crystal & space group & case & theory & remark & energy of defect formation with the Fermi level at the gap centre [eV] \\
\hline
ScSb3Se6 & R-3m, no. 166 & hydrogen interstitial defect (H(i)), growth conditions giving the lowest defect formation energy & ML-r2SCAN+rVV10 with HSE06 band edges & further charges may be stable & 1.41 \\
Rb2AgNbS4 & Fddd, no. 70 & strontium on the silver site (Sr(Ag)), growth conditions giving the lowest defect formation energy & ML-r2SCAN+rVV10 with HSE06 band edges & further charges may be stable & 2.27 \\